| compound | space group | system | functional | remark | transition level ε(+/0) measured from the VBM [eV] |
|---|---|---|---|---|---|
| cubic WN2 | Fd-3m | O_N | ML-DD-RSH-CAM | further charges may be stable | 1.82 |
| WMoSe2S2 | P-6m2 | Cl on Se's site | ML-HSE06 | further charges may be stable | 1.08 |
| monoclinic TlLa2SbO6 | P2_1/c | Tl_Sb | ML-HSE06 | further charges may be stable | 0.58 |
| BiGaO3 | Pcca | Ga vacancy | ML-DD-RSH-CAM | further charges may be stable | 1.37 |
| orthorhombic GeO2 | Pbcn | H_i | ML-r²SCAN with HSE06 band edges | further charges may be stable | 3.97 |
| triclinic Li2WO4 | P-1 | Li_i | ML-HSE06 | further charges may be stable | 4.63 |
| triclinic Ba6Nb2O11 | P1 | O_i | ML-HSE06 | further charges may be stable | 0.65 |
| cubic BaSe | Fm-3m | V_Se | ML-DD-RSH-CAM | further charges may be stable | 3.16 |
| rhombohedral CaHfN2 | R-3m | N_i | ML-DD-RSH-CAM | further charges may be stable | 0.78 |
| tetragonal CuBO2 | I-42d | Mg_Cu | ML-r²SCAN with HSE06 band edges | further charges may be stable | 2.92 |
| MgSO4 | Cmcm | O vacancy | ML-DD-RSH-CAM | further charges may be stable | 3.59 |
| orthorhombic RbHfF5 | Cmce | Sr_Rb | ML-r²SCAN with HSE06 band edges | further charges may be stable | 7.83 |
| orthorhombic Sr3CaO4 | Cmmm | vanadium dopant on a Sr site | ML-r²SCAN with HSE06 band edges | further charges may be stable | 3.41 |
| orthorhombic Sn2O(CN2) | Pccn | Sb_Sn | ML-HSE06 | further charges may be stable | 1.56 |
| cubic LiGaGe | F-43m | Ge_i | ML-DD-RSH-CAM | further charges may be stable | 0.25 |
| Sr2NF | Fd-3m | Si on N's site | ML-r²SCAN with HSE06 band edges | further charges may be stable | 1.35 |